Working with Zn2Ge? Remember its ML-estimated bulk modulus K is 77 GPa.
Working with CsGeS4Y? Remember its ML-estimated band gap is 3.44 eV.